* Fm-3m Ag(111) on P-3m1 ZrS2(0001): ML-r²SCAN+rVV10 with HSE06 band edges (remark: this method failed a lab check) Schottky barrier to the conduction band 0.24 eV
* Fm-3m Ag(100) on I4/mmm Li2CN2(101): ML-r²SCAN+rVV10 with HSE06 band edges (remark: this method failed a lab check) Schottky barrier to the conduction band 2.73 eV
* TiAl₃ (112) (I4/mmm)/MgCl₂ (0001) (P3̄m1) Schottky contact: ML-r²SCAN+rVV10 with HSE06 band edges (remark: this method failed a lab check) Schottky barrier to the conduction band 2.04 eV
* ScSb (100) (Fm3̄m)/ScF₃ (110) (Pm3̄m) Schottky contact: ML-r²SCAN+rVV10 with HSE06 band edges (remark: this method failed a lab check) Schottky barrier to the conduction band 1.60 eV
* Co₂MnSn (100) (Fm3̄m)/TbN (100) (Fm3̄m) Schottky contact: ML-r²SCAN+rVV10 with HSE06 band edges (remark: this method failed a lab check; 4f levels left out) Schottky barrier to the conduction band -0.14 eV
* P4/mmm TaRu(101) on P-3m1 SrMg2As2(0001): ML-r²SCAN+rVV10 with HSE06 band edges (remark: this method failed a lab check) Schottky barrier to the conduction band 0.46 eV
* P63/mmc Er(0001) on Fm-3m PbSe(111): ML-r²SCAN+rVV10 with HSE06 band edges (remark: this method failed a lab check; 4f levels left out) Schottky barrier to the conduction band -0.36 eV
* YAg (110) (Pm3̄m)/HfO₂ (110) (Pca2₁) Schottky contact: ML-r²SCAN+rVV10 with HSE06 band edges (remark: this method failed a lab check) Schottky barrier to the conduction band 1.34 eV
* Nb (100) (Im3̄m)/Ba₃W₂O₉ (011̄2) (R3̄c) Schottky contact: ML-r²SCAN+rVV10 with HSE06 band edges (remark: this method failed a lab check) Schottky barrier to the conduction band 0.75 eV
* HfSiS (001) (P4/nmm)/Sr₂ZnN₂ (110) (I4/mmm) Schottky contact: ML-r²SCAN+rVV10 with HSE06 band edges (remark: this method failed a lab check) Schottky barrier to the conduction band 0.93 eV
* PdCu₃ (100) (Pm3̄m)/CaMg₂As₂ (101̄1) (P3̄m1) Schottky contact: ML-r²SCAN+rVV10 with HSE06 band edges (remark: this method failed a lab check) Schottky barrier to the conduction band 0.80 eV
* Fm-3m Cu(100) on P42/mcm AgTaF6(102): ML-r²SCAN+rVV10 with HSE06 band edges (remark: this method failed a lab check) Schottky barrier to the conduction band 2.52 eV
* P63/mcm Hf5Ge3(0001) on I-42d CuInS2(101): ML-r²SCAN+rVV10 with HSE06 band edges (remark: this method failed a lab check) Schottky barrier to the conduction band 0.21 eV
* ScAl₃ (111) (Pm3̄m)/Ta₃N₅ (001) (Cmcm) Schottky contact: ML-r²SCAN+rVV10 with HSE06 band edges (remark: this method failed a lab check) Schottky barrier to the conduction band 0.14 eV
* BaAg₅ (0001) (P6/mmm)/Zr₂N₂S (0001) (P6₃/mmc) Schottky contact: ML-r²SCAN+rVV10 with HSE06 band edges (remark: this method failed a lab check) Schottky barrier to the conduction band -0.16 eV
* Ti₅Si₄ (001) (P4₁2₁2)/LuNbO₄ (110) (C2/c) Schottky contact: ML-r²SCAN+rVV10 with HSE06 band edges (remark: this method failed a lab check) Schottky barrier to the conduction band 0.96 eV
* Al (110) (Fm3̄m)/GaPO₄ (101̄2) (P3₁21) Schottky contact: ML-r²SCAN+rVV10 with HSE06 band edges (remark: this method failed a lab check) Schottky barrier to the conduction band 1.77 eV
* P63/mmc Ti2AlC(0001) on Fd-3m La2Zr2O7(110): ML-r²SCAN+rVV10 with HSE06 band edges (remark: this method failed a lab check) Schottky barrier to the conduction band 1.34 eV
* Ir (111) (Fm3̄m)/AlAs (110) (F4̄3m) Schottky contact: ML-r²SCAN+rVV10 with HSE06 band edges (remark: this method failed a lab check) Schottky barrier to the conduction band 0.66 eV
* PtTe₂ (0001) (P3̄m1)/MgSiN₂ (010) (Pna2₁) Schottky contact: ML-r²SCAN+rVV10 with HSE06 band edges (remark: this method failed a lab check) Schottky barrier to the conduction band 3.49 eV
* Ti₃B₄ (001) (Immm)/Cd₂GeAs₄ (001) (Pnma) Schottky contact: ML-r²SCAN+rVV10 with HSE06 band edges (remark: this method failed a lab check) Schottky barrier to the conduction band 0.51 eV
* P63/mmc Mo2GaC(0001) on P4mm PbTiO3(100): ML-r²SCAN+rVV10 with HSE06 band edges (remark: this method failed a lab check) Schottky barrier to the conduction band 0.34 eV
* R-3m MoB2(10-14) on R-3m KLaO2(10-14): ML-r²SCAN+rVV10 with HSE06 band edges (remark: this method failed a lab check) Schottky barrier to the conduction band 2.21 eV
* ThNi₂ (0001) (P6/mmm)/Ge₂Sb₂Te₅ (0001) (P3̄m1) Schottky contact: ML-r²SCAN+rVV10 with HSE06 band edges (remark: this method failed a lab check) Schottky barrier to the conduction band 0.09 eV